Estimated by a model fitted to DFT

## YGe3(010) on a Pt3Ge2(001) substrate
ML-r2SCAN+rVV10 results
work of separation W_sep: 2.43 J m-2